At the ML-r²SCAN+U+rVV10 shifted to the HSE06 gap level, CdAg2F6 (space group P-3m1) shows a birefringence Δn at 589 nm of 1.15.

At the ML-r²SCAN+rVV10 shifted to the HSE06 gap level, NaMg2InSe4 (space group I-42m) shows a birefringence Δn at 589 nm of 0.029.